Cu2BaTe3 (P2_1/m, monoclinic)
functional: ML-r2SCAN meta-GGA
plasma frequency: 2.92 eV

OsIr2Ni (Cm, monoclinic)
functional: ML-r2SCAN meta-GGA
plasma frequency: 5.09 eV